# Predictions of a model fitted to DFT (not simulated directly)

According to ML-r²SCAN, Au6Bi8Ge [P4/nmm] has a plasma frequency of 5.29 eV.
At the ML-r²SCAN level, Ba8CuAu2N [C2] shows a plasma frequency of 1.38 eV.
At the ML-r²SCAN level, La2Pt4Al3Sn [P-4m2] shows a plasma frequency of 4.09 eV.
At the ML-r²SCAN level, Ca3Ru2Sb7 [Cmmm] shows a plasma frequency of 3.23 eV.
At the ML-r²SCAN+rVV10 level, SrLa3Si4 [Imm2] shows a plasma frequency of 2.24 eV.
According to ML-r²SCAN, from the Fermi surface, SrPt4Sn3 [P2_1/m] has an average plasma frequency of 4.11 eV.
According to ML-r²SCAN, Mo2NiRh [Pmmn] has a plasma frequency of 5.05 eV.
At the ML-r²SCAN level, MgSb6As3P [P-6m2] shows a plasma frequency of 2.55 eV.
According to ML-r²SCAN, CaFePdGe2 [I-4m2] has a plasma frequency of 2.18 eV.
According to ML-r²SCAN, BaLa4Al5 [P4/mmm] has a plasma frequency of 3.05 eV.
According to ML-r²SCAN, Ni8Si2P [C2/m] has a plasma frequency of 3.97 eV.
According to ML-r²SCAN, NbRhPt [P-62m] has a plasma frequency of 3.05 eV.